Learned estimates of DFT results (not calculations)

Task: estimate the ML-r²SCAN result for the (0001) surface of trigonal Li3Mn3Sn2 (space group P-3m1).
Answer: WF 2.99 eV

Task: estimate the ML-r2SCAN+rVV10 result for the (001) surface of triclinic Cs6NaSc5Br18 (space group P-1).
Answer: WF 2.53 eV

Q: What does ML-GGA-PBEsol give for the (211) surface of cubic Y3Ge (space group Pm-3n)?
A: The WF is 3.12 eV.

Q: What does ML-LDA give for the (101) surface of Ti4GaAl (space group P4/mmm)?
A: The WF is 4.01 eV.

Task: estimate the ML-r²SCAN result for the (111) surface of monoclinic Sr9Tm3Mg8Ru8 (space group C2/c).
Answer: WF 2.59 eV

Q: What does ML-r²SCAN give for the (001) surface of orthorhombic Mn3Pd4Ag (space group Pmmm)?
A: The WF is 4.30 eV.

Q: What does ML-r²SCAN give for the (01-1) surface of triclinic Cu5Pt4Al (space group P-1)?
A: The WF is 5.04 eV.

Q: What does ML-r²SCAN give for the (11-23) surface of Zr4InB7 (space group P-3m1)?
A: The WF is 3.92 eV.